Machine-learning estimates, not calculations

I222 Ag2BaSnS4(010) on P4/mmm K2PdCl4(100) by estimated r²SCAN+rVV10 -> work of separation (WoS) 0.22 J/m^2